Machine-learning estimates, not calculations

alpha-Al2O3, nearest-neighbor pair of an extra, interstitial Co atom and substitutional Y on the Al sublattice; surrogate HSE06 (remark: shallow levels aren't counted); E(-1/-2) − E_VBM: 8.1 eV
zircon, ZrSiO4, Sc on Zr's site next to interstitial Be; estimated HSE06 (remark: shallow levels aren't counted); transition level below conduction band (+1/-1): 1.04 eV
silicon, complex of Au replacing a Si atom and Re in place of one Si atom; ML-estimated HSE06 (remark: shallow levels aren't counted); thermodynamic charge transition level (+1/0) from the valence band: 0.61 eV
HfZrO4 (Pc), first-neighbour pair formed by Se at a site normally held by O and one O atom in an interstitial position, an ordered alloy; surrogate HSE06; stabilization energy of the pair in Se_O(-2) + O_i(-2) → Se_O–O_i(-4): 0.46 eV
diamond, O occupying one C site with a single Hf atom replacing C as its nearest neighbour; ML-predicted HSE06 (remark: shallow levels aren't counted); energy of the +1/0 transition above the valence band top: 1.67 eV
SiGe, ordered as zinc blende (the real alloy is random), Al interstitial in charge state +3; surrogate r2SCAN; migration enthalpy: 1.2 eV
h-BN (P63/mmc), Cl_N substitution next to a Fe atom at an interstitial site; estimated HSE06; binding energy when E_F lies at the valence band's top: -2.61 eV
wurtzite GaN, nearest-neighbor pair of a Na_Ga substitution and a Mg atom occupying a Ga site; ML-estimated HSE06 (remark: shallow levels aren't counted); energy of the 0/-1 transition above the valence band top: 0.7 eV
c-In2O3, nearest-neighbor pair of a missing O atom and a Ca atom occupying an In site; ML-HSE06; charge-conserving binding energy for Ca_In(-1) + v_O(+2) → Ca_In–v_O(+1): 1.02 eV
4H-SiC, vacancy of C next to interstitial Li; ML-estimated HSE06 (remark: shallow levels aren't counted); charge transition level (0/-1) below the conduction band minimum: 1 eV
wurtzite AlN, C on N's site next to Fe on Al's site; surrogate HSE06; binding energy in the neutral charge state: 0.88 eV
HfO2, Br_O with a neighbouring V_O [+3], polar orthorhombic; ML-r2SCAN; kinetic barrier to long-range diffusion: 1.72 eV
2H-MoS2 (P63/mmc), As_Mo substitution next to substitutional zinc on the molybdenum sublattice; ML-estimated HSE06; binding energy of the neutral pair: 0.65 eV
SiO2, O-site Te with an adjacent O vacancy, q = 0, α-quartz; ML-estimated HSE06; kinetic barrier to long-range diffusion: 4.66 eV
MgO, C on the O site paired with a O vacancy [+2], rock-salt; estimated HSE06; hopping barrier for long-range diffusion: 3.07 eV
rutile SnO2, Ga_Sn-Na_Sn complex; estimated HSE06; charge-conserving binding energy for Ga_Sn(-1) + Na_Sn(-3) → Ga_Sn–Na_Sn(-4): -1.06 eV
W (Im-3m), substitutional Mn on the W sublattice diffusing with a W vacancy, bcc; estimated r2SCAN; kinetic barrier to long-range diffusion: 1.94 eV
zinc-blende GaAs, interstitially diffusing Fe in the +2 charge state; estimated r2SCAN; migration energy: 0.66 eV
TaC (Fm-3m), manganese hopping via vacancies, rock-salt, on C's site, paired with a vacancy of C; estimated r2SCAN; migration enthalpy: 4.15 eV
β-Ga2O3 (C2/m), silicon substituting for gallium beside a Re_Ga substitution; ML-estimated HSE06 (remark: shallow levels aren't counted); location of ε(+2/+1) above the valence band edge: 3.27 eV
ZrO2 (P42/nmc), Ni(i) in charge state +2, tetragonal; ML-r2SCAN; migration barrier: 2.25 eV
crystalline InGaZnO4, with Ga and Zn ordered in rows, nearest-neighbor pair of an In vacancy and Y at a Ga site; surrogate HSE06; complex binding energy with E_F at the conduction band's bottom: 0.29 eV
zincite (ZnO), substitutional Te on the O site directly beside the Cu-on-Zn substitution; ML-estimated HSE06 (remark: shallow levels aren't counted); +2/+1 thermodynamic level (from VBM): 0.32 eV
WS2 (P63/mmc), Nb interstitial in the +1 charge state, bulk 2H; ML-predicted HSE06; migration barrier: 1.47 eV
anatase TiO2, La on Ti's site next to interstitial Li; surrogate HSE06 (remark: shallow levels aren't counted); transition level above valence band (+1/0): 0.98 eV